Compound	Space group	Functional	Estimated band gap [eV]
Pd7FeAl4	P-1	ML-DFT (r2SCAN)	0.00
Ba35CuO36	Cm	ML-r²SCAN0	3.78
SrTaON2	C2/m	ML-r²SCAN+D4	2.28
BaIn8Co3Pd7	P2_1/m	ML-DFT (PBEsol)	0.00